Machine-learning estimates, not calculations

low quartz (SiO2), C-for-Si substitution neighboring a Li interstitial defect (C(Si)–Li(i))
functional: ML-predicted DFT-HSE06
association energy ((C(Si)-Li(i))^2- formed from C(Si)^0 + Li(i)^- + e⁻, positive means attraction): 2.4 eV

wurtzite GaN (space group P63mc), F-for-N substitution neighboring an Y-for-Ga substitution (F(N)–Y(Ga))
functional: ML-predicted DFT-HSE06
association energy ((F(N)-Y(Ga))^0 formed from F(N)^0 + Y(Ga)^0, positive means attraction): 0.8 eV

HfO2 (space group Pca21), P-for-O substitution neighboring an O self-interstitial (P(O)–O(i))
functional: estimated DFT-HSE06
association energy ((P(O)-O(i))^5+ formed from P(O)^5+ + O(i)^0, positive means attraction): 3.76 eV